Output of a DFT surrogate for known or invented materials

1. orthorhombic V9O23 in Pmmn, No. 59: ML-DFT (PBEsol) shear modulus G 34.4 GPa